formula, space group, theory, static permittivity
Li4CdZnIn4Se4S6, P21/m, ML-r²SCAN, 10.1
As₂O₄Sb, "P2₁/c, monoclinic", "ML-r²SCAN+U, with HSE06's ε∞", 8.6
Sr2PbWO6, P21/c, ML-r²SCAN+U and HSE06, 41.1
SnCdMg₃Li₆S₈, "P2₁/c, monoclinic", ML-r²SCAN, 18.6
Pb₃TiO₈, "Ia3̄, cubic", ML-HSE, 33.9
SbAsS₂O₁₁, "P2₁/m, monoclinic", ML-r²SCAN, 9.8
Y₂O₂Se, "P3̄m1, trigonal", ML-r²SCAN, 13.0
CdCs₂P₂O₇, "C2/c, monoclinic", ML-r²SCAN, 7.4
Ti₃PoCl₇, "P2₁, monoclinic", ML-r²SCAN+rVV10 and HSE06, 7.4
HgZnSe₂, "Pmc2₁, orthorhombic", ML-r²SCAN, 15.3
Ga₂Ag₂Se₃Te, "C2, monoclinic", ML-r²SCANh, 10.3
AgFe₂NaSeF₁₃, "P4₁2₁2, tetragonal", ML-r²SCAN+U and HSE06, 6.9
Mn2BiCr3Se8, R-3m, ML-r²SCAN and HSE06, 13.3
CuZnPdO4, Imma, ML-r²SCAN and HSE06, 10.3
Cs2AgInF6, Fm-3m, ML-r²SCAN, 7.9
Zn₃Na₄S₅, "Pnma, orthorhombic", ML-r²SCAN, 10.6
PbN₂S₂, "P2₁2₁2₁, orthorhombic", ML-r²SCAN, 25.8
CaSiTa2O8, C2/c, ML-HSE, 16.5
TiSbO₄F, "P1, triclinic", ML-r²SCAN, 22.2
Sb₂TeS₂, "Cmc2₁, orthorhombic", ML-r²SCAN and r²SCAN+rVV10, 143
YPSe₄, "P2₁/c, monoclinic", ML-r²SCAN and r²SCAN+rVV10, 9.4
Zn2TeS, R3m, ML-r²SCAN and r²SCAN+rVV10, 10.0
Ni3P2Se8, P-3m1, ML-r²SCAN and r²SCAN+rVV10, 9.2
Au₂WSr₄S₄O₂₂, "P1̄, triclinic", ML-r²SCAN, 8.1